Surrogate-model predictions for possibly hypothetical materials (not first-principles results):

crystal; theory; remark; formation energy [eV/atom]
amorphous Cu61Si33P6; ML-DFT-r2SCAN; a learned potential made the glass; 0.08